{"formula": "R-3c NdAlO3(10-14) with a Cmc21 BaZnF4(010) overlayer", "xc": "ML-r2SCAN+rVV10 with HSE06 band edges", "remark": "4f levels left out", "valence band offset of BaZnF4 with respect to NdAlO3 [eV]": -2.32}
{"formula": "amorphous Ta60Ni31Ba9", "xc": "ML-r2SCAN meta-GGA", "remark": "a learned potential made the glass", "energy of formation from the elements [eV/atom]": 0.12}
{"formula": "CrP2/Si(111) interface", "xc": "ML-r2SCAN with HSE06 band edges", "remark": "this method failed a lab check", "n-type Schottky barrier [eV]": 0.50}
{"formula": "amorphous Bi65Fe19Ba16 oxide", "xc": "ML-r2SCAN+rVV10", "remark": "a learned potential made the glass", "energy of formation from the elements [eV/atom]": -1.64}
{"formula": "magnesium niobium vanadium oxide Mg3Nb4VO12", "sg": "P1", "case": "neutral Vac_{O} center, in the oxygen-rich limit", "xc": "ML-r2SCAN meta-GGA", "formation enthalpy [eV]": 5.72}
{"formula": "amorphous SiO2/HfO2 with an oxide layer of 75% Ti and 25% Nb", "xc": "ML-r2SCAN meta-GGA", "remark": "a learned potential made the glass; this method failed a lab check; the HfO2 is largely crystalline", "threshold voltage shift [V]": -0.121}
{"formula": "amorphous SiO2/HfO2 stack with a layer of phosphorus oxide at a cation areal density of 3.6×10¹⁴ cm⁻²", "xc": "ML-r2SCAN meta-GGA", "remark": "a learned potential made the glass; this method failed a lab check; the HfO2 is largely crystalline", "threshold voltage shift [V]": -0.478}
{"formula": "CaMgIn6", "sg": "P-6m2", "case": "(0001) surface", "xc": "ML-r2SCAN meta-GGA", "work function φ [eV]": 3.74}